Crystal  Symmetry  Method  Mean polar LO phonon energy [meV]
BaHo₂S₄  Pnma  ML-r²SCAN+rVV10 and r²SCAN  36.1
BiNb3(PO4)6  R3  ML-DFT-r2SCAN  79.8
YScH2Se2S2  P-1  ML-DFT-r2SCAN  34.6
BaMg₂As₂  I4/mmm  ML-r²SCAN+rVV10 and r²SCAN  19.9